{"compound": "Sc6Mg9Li2Se3O17", "space_group": "#2", "method": "ML-r2SCAN shifted to the HSE06 gap", "index of refraction n for 589 nm light": 2.09}
{"compound": "CrK2H5", "space_group": "#123", "method": "ML-r2SCAN shifted to the HSE06 gap", "index of refraction n for 589 nm light": 1.69}
{"compound": "ordered Ba0.8Sr0.2S", "space_group": "#71", "method": "ML-r2SCAN+rVV10 shifted to the HSE06 gap", "index of refraction n for 589 nm light": 2.17}
{"compound": "K5NaAs2", "space_group": "P63/mmc", "method": "ML-r2SCAN+rVV10 shifted to the HSE06 gap", "index of refraction n for 589 nm light": 2.87}
{"compound": "V2RaO6", "space_group": "#21", "method": "ML-r2SCAN shifted to the HSE06 gap", "index of refraction n for 589 nm light": 2.03}
{"compound": "CuPbV2O8", "space_group": "#12", "method": "ML-r2SCAN+U shifted to the HSE06 gap", "index of refraction n for 589 nm light": 2.23}
{"compound": "V6O11F", "space_group": "#6", "method": "ML-r2SCAN shifted to the HSE06 gap", "index of refraction n for 589 nm light": 3.03}
{"compound": "BaSb2F8", "space_group": "C2/m", "method": "ML-r2SCAN+U shifted to the HSE06 gap", "index of refraction n for 589 nm light": 1.70}
{"compound": "MgGd2O4", "space_group": "#164", "method": "ML-r2SCAN shifted to the HSE06 gap", "index of refraction n for 589 nm light": 1.95}
{"compound": "AmSr2O4", "space_group": "#55", "method": "ML-r2SCAN shifted to the HSE06 gap", "index of refraction n for 589 nm light": 2.04}
{"compound": "C10Li13CuN3O6", "space_group": "P-1", "method": "ML-r2SCAN+rVV10 shifted to the HSE06 gap", "index of refraction n for 589 nm light": 1.89}
{"compound": "Zr2Y2CaSrBa2O12", "space_group": "#2", "method": "ML-r2SCAN+U shifted to the HSE06 gap", "index of refraction n for 589 nm light": 2.06}
{"compound": "Al7Ag3Te12", "space_group": "#12", "method": "ML-r2SCAN shifted to the HSE06 gap", "index of refraction n for 589 nm light": 3.18}
{"compound": "FeCo2Li3O6", "space_group": "#12", "method": "ML-r2SCAN+U shifted to the HSE06 gap", "index of refraction n for 589 nm light": 2.26}
{"compound": "CrCu5O8", "space_group": "#216", "method": "ML-r2SCAN+U shifted to the HSE06 gap", "index of refraction n for 589 nm light": 3.26}
{"compound": "Rb3TlI4", "space_group": "I4/mmm", "method": "ML-r2SCAN shifted to the HSE06 gap + SOC", "index of refraction n for 589 nm light": 1.98}